Calculated results with some random noise added

monoclinic HfO2 in P21/c, O_i / approximate hybrid DFT (HSE06) / transition level above valence band (0/-2) 2.3 eV
rutile (TiO2), Nb_Ti–Al_Ti / approximate hybrid DFT (HSE06) (remark: sensitive to the host's soft mode) / transition level above valence band (+1/0) 0.13 eV
bixbyite In2O3 in Ia-3, V_In–Zn_In / approximate hybrid DFT (HSE06) (remark: Zn_In–v_In(-4) may not be converged) / transition level above valence band (-1/-4) 3.05 eV
hafnium zirconium oxide HfZrO4 in Pc, V_Hf–Si_Hf, modeled as an ordered alloy / approximate hybrid DFT (HSE06) (remark: the host may rearrange around Si_Hf–v_Hf(0); the host may rearrange around Si_Hf–v_Hf(-1)) / transition level above valence band (0/-1) 1.95 eV